Estimates for ideal, clean interfaces

We ran ML-predicted r²SCAN+rVV10 on the Pd(111)–ζ-Fe2N-type W2C(101) interface (remark: this method has passed no lab check, and failed one on pairs that react) and found that its ideal work of separation (W_sep) is 4.3 J/m².
When cubic Li2O(111) on rhombohedral NiTiO3(0001) is calculated with ML-predicted r²SCAN+rVV10, the separation work is 1.7 J/m².
When cubic Ac(100) on tetragonal SrS2(112) is calculated with ML-predicted r²SCAN+rVV10 (remark: this method failed a lab check: work of separation), the separation work is 2.8 J/m².
When P-31m Ta2N(10-10) on I4/mcm Ni2B(110) is calculated with ML-predicted r²SCAN+rVV10, the separation work is 4.6 J/m².
We ran ML-predicted r²SCAN+rVV10 on Pm-3m LaPd3(100) on Pm-3m CsCl(100) (remark: this method failed a lab check: work of separation) and found that its separation work is 0.6 J/m².
We ran ML-predicted r²SCAN+rVV10 on tetragonal Sn(100) on hexagonal Hf(10-10) and found that its separation work is 2.8 J/m².
We ran ML-predicted r²SCAN+rVV10 on R-3m Bi4Se3(0001) on F-43m ZnS(111)B (remark: this method failed a lab check: work of separation) and found that its separation work is 0.5 J/m².
We ran ML-predicted r²SCAN+rVV10 on hexagonal Cr2AlC(0001) on cubic RbCaF3(100) (remark: this method failed a lab check: work of separation) and found that its separation work is 0.6 J/m².
We ran ML-predicted r²SCAN+rVV10 on orthorhombic HfSi2(010) on hexagonal CoSn(0001) and found that its separation work is 4.2 J/m².
We ran ML-predicted r²SCAN+rVV10 on P6/mmm CoSn(20-21) on P21/c Pd7Se2(100) and found that its separation work is 2.7 J/m².
When trigonal ZrTe2(0001) on monoclinic Te2O5(100) is calculated with ML-predicted r²SCAN+rVV10 (remark: this method failed a lab check: work of separation), the separation work is 0.2 J/m².
We ran ML-predicted r²SCAN+rVV10 on hexagonal Tm(0001) on cubic NiMnSb(111) and found that its separation work is 2.8 J/m².
We ran ML-predicted r²SCAN+rVV10 on Fm-3m GeTe(100) on P213 FeSi(100) and found that its separation work is 2.2 J/m².
We ran ML-predicted r²SCAN+rVV10 on cubic Co2MnGa(100) on rhombohedral LaCuO2(01-12) (remark: this method failed a lab check: work of separation) and found that its separation work is 1.8 J/m².
When the Pt(001)–FeB-type TiSi(110) interface is calculated with ML-predicted r²SCAN+rVV10 (remark: this method has passed no lab check, and failed one on pairs that react), the ideal work of separation (W_sep) is 4.7 J/m².
We ran ML-predicted r²SCAN+rVV10 on monoclinic Ir4Si5(001) on tetragonal CuAu(001) and found that its separation work is 3.7 J/m².
We ran ML-predicted r²SCAN+rVV10 on tetragonal Fe2B(101) on rhombohedral ScAlCO(01-12) (remark: this method failed a lab check: work of separation) and found that its separation work is 1.6 J/m².
When cubic LiTl(110) on cubic Nb3Al2C(100) is calculated with ML-predicted r²SCAN+rVV10, the separation work is 2 J/m².
We ran ML-predicted r²SCAN+rVV10 on orthorhombic CuSe2(101) on tetragonal NbAs(001) and found that its separation work is 3.7 J/m².
We ran ML-predicted r²SCAN+rVV10 on cubic Rh(100) on tetragonal Ni2B(101) and found that its separation work is 4.6 J/m².
When P21/m HfTe3(001) on P4mm BaTiO3(110) is calculated with ML-predicted r²SCAN+rVV10 (remark: this method failed a lab check: work of separation), the separation work is 0.4 J/m².
We ran ML-predicted r²SCAN+rVV10 on trigonal Ta2C(01-11) on orthorhombic Mo2C(111) and found that its separation work is 4.2 J/m².
We ran ML-predicted r²SCAN+rVV10 on Fm-3m Co2MnSi(111) on F-43m AlAs(111)A (remark: this method failed a lab check: work of separation) and found that its separation work is 2.7 J/m².
When the Nb(110)–CrB-type YSi(111) interface is calculated with ML-predicted r²SCAN+rVV10 (remark: this method has passed no lab check, and failed one on pairs that react), the ideal work of separation (W_sep) is 2.9 J/m².